# Surrogate-model predictions for known or invented materials

Calculations on Li5PtO5 (C2/m) with ML-r²SCAN yield a bulk modulus of 98 GPa.
Calculations on Sr2Lu2Ta2WO13 (Ima2) with ML-HSE yield an electronic permittivity of 3.99.
Calculations on HfFe2 (Cmcm) with ML-r²SCAN yield a mean linear thermal expansion at 300 K of 8.5 ppm/K.
With ML-r²SCAN, we obtain for GeO2-TiO2 glass (molar ratio 62:38) (remark: a learned potential made the glass) a static dielectric constant of 9.9.
Calculations on a Be-for-Al substitution in Ca3Al2P4 (C2/c) with ML-HSE (remark: further charges may be stable) yield a transition level above valence band (0/-1) of 0.01 eV.
With an ML model of the study of adsorption in HSE06 (starting from r2SCAN's structures), we obtain for the (100) surface of As2O5 (C2/c) an adsorption energy of S by HSE06 of 1.32 eV.
Calculations on Tl3MnV2F9 (P-3m1) with ML-r2SCAN+U yield an estimated band gap of 1.49 eV.
Calculations on Zr4InC2 (20-21) (P63/mmc) with ML-r²SCAN yield a work function of 3.53 eV.